Output of a DFT surrogate for known or invented materials

Calculations on SrTl2O4 [#62] with ML-r²SCAN yield a predicted gap slope with log volume of -2.76 eV.
With ML-r²SCAN, we obtain for Ba2O3 [#148] a predicted gap slope with log volume of 0.27 eV.
Calculations on WCrO6 [#38] with ML-r²SCAN yield a predicted gap slope with log volume of 2.19 eV.
Calculations on BaY2MgW3F14 [Cmc21] with ML-r²SCAN yield a predicted gap slope with log volume of -1.89 eV.